Crystal & Functional & Remark & ΔEf [eV per atom] \\
\hline
amorphous Zr0.68Si0.22Ti0.1O2 & ML-r2SCAN+rVV10 & a learned potential made the glass & -3.46 \\
amorphous Al0.64Si0.14Zr0.13La0.09OxNy (N/(N+O) = 0.07) & ML-r2SCAN+rVV10 & a learned potential made the glass & -3.15 \\